Q: What does ML-r²SCAN+rVV10 give for Tl9GdSe6 (I4/m) (remark: without LO-TO splitting)?
A: The top optical phonon is 138 cm⁻¹.